* Sr9Ga6Cu12AsAu [C2/m], Cu and Sr on each other's sites, charge: 0: ML-r²SCAN energy to exchange two nearby atoms 2.01 eV
* CaZn₂In [No. 225], interchange of one Ca atom and one In atom, charge: 0: ML-r²SCAN energy to exchange two nearby atoms 1.24 eV
* Li₂Ir₃As [No. 164], interchange of one Li atom and one As atom, charge: 0: ML-r²SCAN energy to exchange two nearby atoms 1.26 eV
* Ga₇AlP₈ [No. 216], interchange of one Al atom and one Ga atom, charge: 0: ML-r²SCAN+rVV10 energy to exchange two nearby atoms -0.03 eV
* Al₅GeP₄ [No. 82], interchange of one P atom and one Ge atom, charge: 0: ML-r²SCAN energy to exchange two nearby atoms 0.01 eV
* ScGa7Sb2N6 [P21/c], N and Sb on each other's sites, charge: 0: ML-r²SCAN+rVV10 energy to exchange two nearby atoms 2.48 eV
* Sc2FeRuRh4B2 [P4/mbm], Ru and Fe on each other's sites, charge: 0: ML-r²SCAN energy to exchange two nearby atoms 0.72 eV
* Zr3GeC2 [P63/mmc], Ge and Zr on each other's sites, charge: 0: ML-r²SCAN energy to exchange two nearby atoms 5.55 eV
* ScPdRhGa [No. 216], interchange of one Pd atom and one Rh atom, charge: 0: ML-r²SCAN energy to exchange two nearby atoms 0.01 eV
* Ca₂GeCS₄ [No. 166], interchange of one C atom and one S atom, charge: 0: ML-r²SCAN energy to exchange two nearby atoms 4.80 eV
* RbBeCrS₃ [No. 105], interchange of one Be atom and one Rb atom, charge: 0: ML-r²SCAN energy to exchange two nearby atoms 4.05 eV
* Sr₂Pd₂Ag₃ [No. 12], interchange of one Pd atom and one Sr atom, charge: 0: ML-r²SCAN energy to exchange two nearby atoms 2.41 eV
* Sr₃La₂Ge₈O₂₂ [No. 36], interchange of one La atom and one Ge atom, charge: 0: ML-r²SCAN energy to exchange two nearby atoms 3.39 eV
* Ir₃Bi₇ [No. 229], interchange of one Bi atom and one Ir atom, charge: 0: ML-r²SCAN energy to exchange two nearby atoms 3.23 eV
* Cs₂ZnSnS₄ [No. 5], interchange of one Cs atom and one Sn atom, charge: 0: ML-r²SCAN+rVV10 energy to exchange two nearby atoms 3.70 eV
* Sc₈Bi₈Te₂₁S₃ [No. 2], interchange of one Bi atom and one Sc atom, charge: 0: ML-r²SCAN+rVV10 energy to exchange two nearby atoms 0.04 eV
* PdThC₂ [No. 186], interchange of one Th atom and one Pd atom, charge: 0: ML-r²SCAN energy to exchange two nearby atoms 4.42 eV
* NdHf₃S₆ [No. 141], interchange of one Hf atom and one S atom, charge: 0: ML-r²SCAN+rVV10 energy to exchange two nearby atoms 6.62 eV
* TiW₂ [No. 194], interchange of one W atom and one Ti atom, charge: 0: ML-r²SCAN energy to exchange two nearby atoms 1.15 eV
* Sr₂Ir₂In [No. 15], interchange of one In atom and one Ir atom, charge: 0: ML-r²SCAN energy to exchange two nearby atoms 1.40 eV
* TaSi₂ [No. 180], interchange of one Si atom and one Ta atom, charge: 0: ML-r²SCAN energy to exchange two nearby atoms 4.89 eV
* La3Ag2Sn [Cmmm], Sn and La on each other's sites, charge: 0: ML-r²SCAN energy to exchange two nearby atoms 1.72 eV
* V₂SiO₄ [No. 62], interchange of one Si atom and one V atom, charge: 0: ML-r²SCAN+U energy to exchange two nearby atoms 4.88 eV
* MnFe₄Si₃ [No. 38], interchange of one Fe atom and one Si atom, charge: 0: ML-r²SCAN energy to exchange two nearby atoms 0.87 eV
* AuGeSe₃ [No. 129], interchange of one Se atom and one Au atom, charge: 0: ML-r²SCAN+rVV10 energy to exchange two nearby atoms 1.29 eV
* GeTi₃O₈ [No. 2], interchange of one Ge atom and one Ti atom, charge: 0: ML-r²SCAN energy to exchange two nearby atoms -0.12 eV
* Mo₃Zn [No. 223], interchange of one Zn atom and one Mo atom, charge: 0: ML-r²SCAN energy to exchange two nearby atoms 1.91 eV
* Mg₄NiIn [No. 71], interchange of one Ni atom and one Mg atom, charge: 0: ML-r²SCAN energy to exchange two nearby atoms 1.24 eV
* Y₃In [No. 221], interchange of one Y atom and one In atom, charge: 0: ML-r²SCAN energy to exchange two nearby atoms 1.83 eV
* Y₂Co(SO₄)₂(TeO₃)₂ [No. 2], interchange of one Te atom and one Y atom, charge: 0: ML-r²SCAN energy to exchange two nearby atoms 2.16 eV
* MgCd₃S₄ [No. 215], interchange of one Cd atom and one Mg atom, charge: 0: ML-r²SCAN+rVV10 energy to exchange two nearby atoms -0.04 eV
* Hf₆BP₂ [No. 189], interchange of one Hf atom and one P atom, charge: 0: ML-r²SCAN energy to exchange two nearby atoms 5.02 eV